ML-r2SCAN predicts that a (0001)-oriented surface of trigonal Ba5Ta4O15 (P-3m1, trigonal) (from the bulk band edges) has an ionization potential of 5.2 eV.
ML-HSE06 gives a (201)-oriented surface of monoclinic TaS4 (C2/c, monoclinic) (from the bulk band edges) an ionization potential of 5.0 eV.
ML-r2SCAN+rVV10 predicts that the (001) surface of InGaAs2 (P-4m2) (from the bulk band edges) has an ionization potential of 4.8 eV.
ML-r2SCAN gives the (101) surface of Ba2SrO3 (Immm) (from the bulk band edges) an ionization potential of 3.0 eV.
ML-r2SCAN gives the (101) surface of BeAl2SiN4 (I-42m) (from the bulk band edges) an ionization potential of 6.7 eV.
ML-r2SCAN+U+rVV10 gives a (100)-oriented surface of orthorhombic SrFeSi2O6 (Ama2, orthorhombic) (from the bulk band edges) an ionization potential of 3.9 eV.
ML-r2SCAN gives a (100)-oriented surface of monoclinic AgSeCN (C2/c, monoclinic) (from the bulk band edges) an ionization potential of 5.7 eV.
ML-HSE06 predicts that a (210)-oriented surface of triclinic AlCrO4F (P-1, triclinic) (from the bulk band edges) has an ionization potential of 9.9 eV.
ML-HSE06 gives the (20-1) surface of Rb2Ac2PaS6 (C2/m) (from the bulk band edges) an ionization potential of 3.6 eV.
ML-r2SCAN gives the (01-12) surface of Ra3Sc4O9 (R-3m) (from the bulk band edges) an ionization potential of 4.2 eV.
ML-r2SCAN gives the (10-10) surface of BaAl2O(GaO3)2 (R32) (from the bulk band edges) an ionization potential of 7.1 eV.
ML-HSE06 predicts that a (021)-oriented surface of orthorhombic CsPu2F7 (Cmmm, orthorhombic) (from the bulk band edges) has an ionization potential of 5.6 eV.
ML-r2SCAN gives a (10-1)-oriented surface of monoclinic TaVO5 (P21/c, monoclinic) (from the bulk band edges) an ionization potential of 9.4 eV.
ML-r2SCAN+U gives the (10-1) surface of MnF3 (C2/c) (from the bulk band edges) an ionization potential of 8.1 eV.
ML-r2SCAN+rVV10 predicts that the (001) surface of LaH14Au6C6Cl3O5 (C2/c) (from the bulk band edges) has an ionization potential of 5.9 eV.
ML-r2SCAN+U predicts that a (001)-oriented surface of monoclinic BaSrNiCl4F4 (P21/c, monoclinic) (from the bulk band edges) has an ionization potential of 7.5 eV.